Estimates, from a fitted model

compound | ML-estimated band gap [electron-volts]
KCl₀.₀₂Br₀.₉₈ | 7.22
Pr₃TeO₇ | 3.78
Ag0.52H0.13Bi0.45I2 | 1.65
NaC0.99O0.99N0.99I0.01 | 5.22
Sr₀.₂Ca₁.₈PbO₄ | 2.87
Pr₀.₈₅Y₀.₁₅VO₄ | 3.30
Dy₂ZnGe₄O₁₂ | 4.84
Ca₃CO₅ | 6.09
HgS0.9Se0.1 | 1.17
AgNd5S8 | 2.31
Ba₀.₉Eu₀.₁Ga₂SiS₆ | 3.59
DyOF | 6.78
K₂TiAg₂Se₄ | 1.83
Sr2EuSb0.05Nb0.95O6 | 3.45
MgZn2MnS4 | 3.52
Li₀.₀₇₂Na₀.₅₂₈Ba₀.₉Nb₀.₁Ti₀.₄O₃ | 3.30
Kr₀.₉₆Ge₀.₀₄ | 9.93
Sr₂Ga₀.₉₇Al₀.₀₃NbO₆ | 3.80
Mg₄Rh₀.₁NiO₄.₉ | 3.77
Eu₃Tl₂GePd₆S₁₂ | 1.30
Cs₂HgO₁.₉S₀.₁ | 3.13
Zn0.31Cd0.69O (space group Fm-3m) | 2.72
Rb₂VCrS₄ | 1.23
K₂NaVCl₆ | 2.56
MnBiOBr₂ | 2.08
ScNaP₂S₅.₅Se₀.₅ | 2.37
AgGa₀.₉₂In₀.₀₈Te₂ | 1.27
SbIO | 2.27
Sc₅Fe₈FO₁₅ | 2.33
Al₀.₇Ga₀.₃P | 2.44
Sc₃Si₁₁H₉O₂₂ | 6.83
CdAg₂H₂As₂O₈ | 3.00